compound	space group	system	functional	surface energy [J/m²]
Fe-Zn compound Fe3Zn	#225	(110) facet	ML-r2SCAN	2.06